Properties predicted by machine learning:

1. gallium nitride (000-1)/rhodium germanide interface: ML-r2SCAN interfacial energy γ 1.72 J/m²
2. tetragonal zinc fluoride (110) deposited on zircon-type hafnium silicate (100), coincidence cell 3: ML-r2SCAN+rVV10 (remark: this method failed a lab check) work of separation (WoS) 1.27 J/m²
3. CuGeO2 (101) (Pmna, No. 53): ML-r2SCAN surface energy γ 0.33 J/m²
4. titanium nitride (100)/1L-ZrS3 contact: ML-r2SCAN+rVV10 ideal work of separation (unrelaxed) 1.31 J/m²
5. NaScSi2O6 pyroxene: ML-HSE06 high-frequency relative permittivity 2.81
6. In0.25Al0.75As0.8125P0.1875/AlSb0.25As0.75 on AlAs0.6875Sb0.3125(001): ML-HSE06 + spin-orbit coupling (remark: this method failed a lab check) VBM of the first layer relative to the second layer -0.22 eV
7. Be2SiSe4 (Pnma): ML-r2SCAN static dielectric constant ε_0 8.1
8. Ba3SrCa3O7 (P21/c): ML-r2SCANh static dielectric constant ε_0 25.4